Learned estimates of DFT results:

Calculations on Cu substituting for H in C₂₀H₂₀S₂ [P1̄] (Δμ at the growth limit of lowest defect ΔH_f) with ML-r²SCAN+rVV10 with HSE06 band edges (remark: further charges may be stable) yield a defect formation energy at mid-gap of 1.97 eV.
Calculations on ReTa₂(P₂O₇)₂ [P1̄] with ML-HSE06 yield an electronic contribution to the dielectric constant of 3.33.